Estimates for ideal, clean interfaces

Fm-3m Al(100) on I4/mmm Ca4Bi2O(001) by ML-estimated r2SCAN+rVV10 (remark: this method failed a lab check: work of separation) → work of separation 0.79 J/m²
cubic AlAs(110)/tetragonal PbClF(001) interface by ML-estimated r2SCAN+rVV10 → work of separation 0.28 J/m²
Pmmm KAuO2(010) on R-3m LaCuO2(01-12) by ML-estimated r2SCAN+rVV10 → work of separation 0.54 J/m²
fcc Au(111)/cubic PtSn2(110) interface by ML-estimated r2SCAN+rVV10 → work of separation 1.75 J/m²
Pm-3m YPt3(100) on Cmcm NiB(110) by ML-estimated r2SCAN+rVV10 → work of separation 3.87 J/m²
Fm-3m ThSe(100) on Fm-3m ScS(100) by ML-estimated r2SCAN+rVV10 → work of separation 0.46 J/m²
orthorhombic SrRuO3(100)/cubic Co2MnSi(110) interface by ML-estimated r2SCAN+rVV10 → work of separation 2.55 J/m²
tetragonal Nb4N5(100)/α-MoGe2(001) interface by ML-estimated r2SCAN+rVV10 → work of separation 2.48 J/m²
P6/mmm ScB2(11-20) on Pnma Co2Si(101) by ML-estimated r2SCAN+rVV10 → work of separation 4.43 J/m²
hexagonal Li3P(10-10)/tetragonal FeGa3(111) interface by ML-estimated r2SCAN+rVV10 → work of separation 1.22 J/m²
R32 Ni3Se2(10-11) on R-3m Ba3V2O8(0001) by ML-estimated r2SCAN+rVV10 (remark: this method failed a lab check: work of separation) → work of separation 0.34 J/m²
R-3 CaSnO3(10-14) on P-3m1 ZrSe2(0001) by ML-estimated r2SCAN+rVV10 → work of separation 0.45 J/m²
hexagonal Cd(10-11)/tetragonal SrS2(001) interface by ML-estimated r2SCAN+rVV10 (remark: this method failed a lab check: work of separation) → work of separation 1.44 J/m²
P-6m2 ZrTe(11-20) on Pnma NaMgF3(010) by ML-estimated r2SCAN+rVV10 (remark: this method failed a lab check: work of separation) → work of separation 0.64 J/m²
fcc Pt(100)/trigonal MgI2(0001) interface by ML-estimated r2SCAN+rVV10 (remark: this method failed a lab check: work of separation) → work of separation 0.59 J/m²
hexagonal Ti2InN(10-10)/B2 HoRh(100) interface by ML-estimated r2SCAN+rVV10 → work of separation 2.86 J/m²